Machine-learning estimates, not calculations

Si3N4 (space group P63/m), Pt migration by the interstitial mechanism, β-phase, charge +1
functional: surrogate r²SCAN
migration barrier: 0.51 eV

4H-SiC (space group P63mc), Pd on Si's site next to Ru on Si's site
functional: ML-predicted HSE
remark: shallow levels aren't counted
(+1/0) level's depth below the conduction band minimum: 2.09 eV

monoclinic hafnium dioxide, substitutional calcium on the hafnium site complexed with substitutional boron on the hafnium site
functional: ML-estimated HSE
complex binding energy (positive means attraction) for neutral pair from neutral constituents: 1.54 eV

rutile germanium oxide, calcium hopping between interstitial positions, q=+2
functional: ML-estimated r²SCAN
migration barrier: 0.41 eV

monoclinic zirconium oxide (space group P2$_{1}$/c), nitrogen interstitial defect complexed with substitutional carbon on the zirconium site
functional: ML-predicted HSE
complex binding energy (positive means attraction) for neutral pair from neutral constituents: 1.78 eV

HfZrO$_{4}$ (HZO) (space group Pc), substitutional tantalum on the zirconium site complexed with substitutional gallium on the hafnium site, long-range-ordered alloy
functional: surrogate HSE
complex binding energy (positive means attraction) for (Ga$_{\mathrm{Hf}}$-Ta$_{\mathrm{Zr}}$)′′ formed from Ga$_{\mathrm{Hf}}$′ + Ta$_{\mathrm{Zr}}$′: 0.11 eV

Si (silicon), zirconium hopping between interstitial positions, q=+1
functional: ML-predicted r²SCAN
migration barrier: 2.37 eV

α-quartz SiO2 (space group P3221), Sb on Si's site next to Sn on Si's site
functional: estimated HSE
remark: shallow levels aren't counted
(+1/-1) level relative to the valence band maximum: 4.47 eV